Estimates from a network trained on simulations for materials that may not exist

Nb$_{3}$Ga$_{2}$ in contact with c-BN(110); ML-DFT (r2SCAN); γ$_{int}$: 3.92 J m-2
Be solute in Mo at 550 K; ML-DFT (r2SCAN); ΔG$_{seg}$ at grain boundaries: -1.36 eV
a-As$_{9}$S$_{41}$Te$_{50}$; ML-r2SCAN+rVV10 (remark: a learned potential made the glass); mass density (ρ): 4.46 g/cc
a-Ge$_{33}$S$_{6}$Te$_{61}$; ML-hybrid DFT (HSE06) (remark: a learned potential made the glass); predicted band gap excluding tail states: 1.28 eV